Estimates, from a fitted model

Columns: ML-estimated elastic stiffness constant C11 [GPa]; ML-estimated bulk modulus [gigapascals]
P-3m1 NaCr2Ag3O8: 80 54
CdBrF: 90 40.4
MoS3 (P4/ncc, No. 130): 66 34.3
Mo2K5Cl13: 22 15.6
SrK2O2: 90 46.6
CeOsP3: 250 137
Ca2.99Mg0.01Al0.01Fe1.99Si3O12: 290 156
Cd2Si: 110 63